Rough figures, taken from calculations and perturbed at random.

In the approximate HSE06 hybrid DFT description of Cl on O's site next to Fe on Ga's site in beta-Ga2O3 (C2/m), the E_bind for neutral pair from neutral constituents (positive means attraction) is 1.36 eV.
Our approximate r²SCAN with HSE06 band edges estimate of the φBp for the WSi2/Si(100) interface, with Se segregation (remark: this method failed its lab check) is 0.39 eV.
Here the metastable trap level Et − Ev (+/2+) for the (C_O + H_i) complex in alpha-aluminum oxide (R-3c) is given by approximate r2SCAN meta-GGA as 0.9 eV.
The solute-vacancy binding energy (positive = attractive) that approximate r2SCAN meta-GGA assigns to V_W-mediated Zr_W diffusion in W (tungsten) is 0.27 eV.
In the approximate HSE06 hybrid DFT description of C on As's site next to Ga on As's site in zinc-blende GaAs (F-43m), the trap depth Ec − Et (−/0) is about 0.95 eV.
Next is Ru (10-15) GB structure 2 with O_i at site 2, where approximate LDA (VASP, on a learned potential's structure) puts the mean segregation energy ΔE_seg per point defect at about -2.53 eV.
Using approximate r²SCAN with HSE06 band edges, we find that the φBn for the Be/CdS(10-10) interface (remark: this method failed a lab check: a barrier's change between two contacts on one III–V crystal; this method failed a lab check: a barrier's change between two nitrides or other such compounds on Si or Ge) is -0.21 eV.
The value we adopt for the approximate r2SCAN meta-GGA trap level Et − Ev (4−/2−) of the (O_i + O_i) complex in cubic yttria (Ia-3) (remark: O_i–O_i(-4) is lower with its parts further apart) is about 1.96 eV.
[approximate HSE06 + spin-orbit coupling] The Ev(In0.4375Al0.5625As0.5625P0.4375) - Ev(InP) for an In0.4375Al0.5625As0.5625P0.4375/InP heterostructure (substrate: GaP0.4375Sb0.5625(001)) is 0.09 eV.
The approximate r2SCAN meta-GGA vacancy formation energy for V_Cu-mediated Re_Cu diffusion in Cu (copper) (remark: The lowest form has the vacancy as far from the guest as the definition allows, so they may repel, and be kept together only by the definition) is 1.19 eV.
Entry for the phosphorus impurity occupying germanium site 6 in plane 4, surrounded by 2 Ge and 2 Si, at an amorphous Ti0.50(Si,Ge)0.50 contact on Si0.5Ge0.5 (wide sample 6): approximate HSE06 + spin-orbit coupling energy of segregation from the bulk = about -0.6 eV.
Entry for interstitial H next to interstitial O in HfO2 (Pca21): approximate HSE06 hybrid DFT E_bind for neutral pair from neutral constituents (positive means attraction) = about 3.0 eV.
The approximate HSE06 hybrid DFT value of the metastable trap depth Ec − Et (+/2+) for the (N_P + P_In) complex in InP (indium(III) phosphide) is about 0.0 eV.
For a system consisting of the (F_O + H_i) complex in cubic scandia, the approximate r2SCAN meta-GGA E_bind for F_O (q = +1) + H_i (q = +1) → (F_O–H_i) (q = +2) (positive means attraction) is -0.2 eV.
The approximate r2SCAN meta-GGA number for the trap level Et − Ev (0/+) of the (As_Si + V_Si) complex in zincblende SiGe (ordered alloy) (remark: As_Si–v_Si(+1) can rearrange into a lower defect; As_Si–v_Si(0) can rearrange into a lower defect) is -0.2 eV.
The approximate HSE06 hybrid DFT data give the E_seg (relative to bulk In0.5Al0.5As) for the In0.5Al0.5As/In0.5Ga0.5As(001) heterojunction with an interfacial H interstitial (1.44×10¹⁴ atoms/cm²) as about -0.27 eV.
System: largely disordered Zr3Ni/a-Al2O3, interfacial oxygen 7 nm⁻² (remark: a learned potential made the glass; doubtful); functional: approximate r²SCAN with HSE06 band edges; φBp: about 4.54 eV.
Turning to a ZrSe2/PtSe2 van der Waals heterostructure, the approximate r²SCAN+rVV10 with HSE06 band edges Ec(ZrSe2) - Ec(PtSe2) amounts to about -0.87 eV.
